crystal, symmetry, functional, Drude plasma frequency [eV]
tetragonal Ni5 Si2 Ta1, "I4/mmm, tetragonal", ML-DFT-r2SCAN, 3.1